1. K5LaIn4Te10 [I41/a], neutral Te vacancy: ML-r²SCAN+rVV10 change of the net moment by a vacancy 0.00 μB
2. PbCd₃O₄ [P6̄2c], neutral oxygen vacancy: ML-r2SCAN meta-GGA change of the net moment by a vacancy 0.00 μB